The numbers that follow are not calculations or measurements: all are machine-learned estimates of what the specified method would give. Some random noise has been added.

Q: What is the ML-estimated HSE06 binding energy (energy released when two neutral defects form a neutral pair) for a pair of adjacent defects in SiGe comprising substitutional Na on the Ge site and one Be atom in place of a host Si atom? A: about 1.8 eV.
Applied to the V_Cd defect in zinc-blende CdTe after capturing interstitial Mn, ML-estimated HSE06 gives the association energy (energy released on pairing, with all species neutral) as 3.1 eV.
Density functional theory with ML-estimated HSE06 puts the pair stabilization energy (energy saved by combining two neutral defects into a neutral complex) for the nearest-neighbour pair of interstitial S and H on the Ge sublattice in SiGe, ordered as zinc blende (the real alloy is random) at about 3.1 eV.
The ML-estimated r2SCAN prediction for the bulk-to-interface transfer energy (dopant energy at the best interface site minus that in the semiconductor) of ScRu on Si(001) with one Sb atom in place of a host Si atom at the interface (remark: an idealized interface) is about -0.5 eV.
For reference, the ML-estimated r2SCAN bulk-to-interface segregation energy for an interface between LuSi and SiGe(001) containing P substituting for Si (remark: an idealized interface) is -0.23 eV.
We consider Se at a site normally held by Si at the interface between ZrGe2 and SiGe(110) (remark: an idealized interface), for which the ML-estimated r2SCAN interface segregation energy (lowest-energy interface site minus semiconductor bulk site) is about -2.0 eV.
ML-estimated HSE06 puts the neutral complex binding energy for an interstitial Fe atom and As substituting for Si side by side in silicon at 0.42 eV.
Applied to a layer of Pb(111) on a substrate of B-ended TaB2(0001) (aluminium diboride structure) with a sheet density of 1.2e15 C atoms per cm² sandwiched between them (remark: this method has passed no lab check, and failed one on pairs that react), ML-estimated r2SCAN+rVV10 gives the interfacial work of separation as 0.5 J/m².
For a system consisting of the interface between In(101) and cubic perovskite-type SrMoO3(110) containing S at a coverage of 3/4 ML (remark: this method has passed no lab check, and failed one on pairs that react), the ML-estimated r2SCAN+rVV10 work of separation after relaxation is 1.2 J/m2.
The ML-estimated r2SCAN functional places the interface segregation energy (referenced to the dopant inside the semiconductor, negative if the best interface site attracts it) for an extra Fe atom between lattice sites at the interface of Si(001) with an overlayer of Ti3Au (remark: an idealized interface) at about -2.56 eV.
We report the ML-estimated r2SCAN bulk-to-interface transfer energy (dopant energy at the best interface site minus that in the semiconductor) for a single Nb interstitial at the interface between LaGa2 and Ge(001) (remark: an idealized interface) as about -1.85 eV.
For substitutional Be on the Si site at the Si(110) face beneath a layer of YZn (relaxed from COD 1541248) (remark: an idealized interface), the segregation energy expected from ML-estimated r2SCAN is about -2.55 eV.
Checked the ML-estimated r2SCAN work of separation (relaxed separated slabs minus the joined interface, per unit area, with the impurity on its preferred side) for the Ag(001)/ZrO2(001) (tetragonal zirconia structure) junction incorporating B at 1.12 monolayer coverage (remark: not checked against measurements) and got 0.7 J/m².
The ML-estimated r2SCAN value of the dopant segregation energy for an extra Na atom between lattice sites at the buried interface of Ti2Pd3-covered SiGe(001) (remark: an idealized interface) is about -1.16 eV.
ML-estimated HSE06 | the Ga2As2V cluster in silicon | overall cluster binding energy (all species neutral, positive when more stable than the fully separated parts) | 6.3 eV
Entry for Sn(100) in contact with CuAl2-type Mo2B(101) across an interface containing 2.5e14 O atoms per square centimetre (remark: not checked against measurements): ML-estimated r2SCAN work of separation after relaxation = about 1.90 J/m2.
The short answer is that the ML-estimated HSE06 neutral-interstitial binding energy for the defect in silicon made by adding interstitial Zn to the vacancy-centred Al3V cluster is 2.62 eV.
With ML-estimated HSE06, the association energy (energy released on pairing, with all species neutral) for P on the Mo sublattice in the first coordination shell of a vacancy on the Mo sublattice in bulk 2H-MoS2 is about 1.1 eV.
